BaSr3Sc8S16 in #129
functional: ML-r2SCAN+rVV10
zero-point vibrational energy (ZPVE): 38.2 meV per atom